Q: What does ML-r2SCAN give for dilute-limit Ru incorporation in Ir (iridium) (Fm-3m, #225)?
A: The heat of solution with respect to the pure elemental solute is -0.2 eV.

Q: What does ML-r2SCAN give for dilute-limit Ti incorporation in Ta (tantalum metal) (Im-3m, #229)?
A: The heat of solution with respect to the pure elemental solute is 0.3 eV.

Q: What does ML-r2SCAN give for dilute-limit Hf incorporation in Nb (niobium metal) (Im-3m, #229)?
A: The heat of solution with respect to the pure elemental solute is 0.3 eV.

Task: estimate the ML-r2SCAN result for a dilute Al solute in Zn (Fm-3m).
Answer: heat of solution with respect to the pure elemental solute 0.0 eV